Among its properties, OsN3 has an ML-estimated incompressibility of 210 GPa.
Ga2Ni3Se2 is characterized by an ML-estimated temperature of fusion of 1094 K.
In what follows, the ML-estimated Debye temperature θ_D of BaMn2Si2 is taken as 370 K.
The ML-estimated electronic dielectric constant of Cs2Zn3O4 is roughly 3.46.
The ML-estimated fundamental band gap of Ca5Br3O12F lies near 6.15 electronvolts.
So the ML-estimated band-gap energy of Al0.1Cd0.96Sb0.04Te0.9 is 1.09 electron volts.
Typical value at room temperature, ML-estimated energy gap of Sr2Cl2O: 5.04 eV
As a reference point, NiB1.92La0.08O4 has an ML-estimated thermal conductivity of 0.0181 W/(cm K).